Estimated by a model fitted to DFT

Task: estimate the ML-predicted HSE06 result for the N-Ni pair (N_i–Ni_i) in cuprite (Cu2O).
Answer: binding energy (positive if they attract) (N_i(0) + Ni_i(+1) → N_i–Ni_i(+1)) 1.06 eV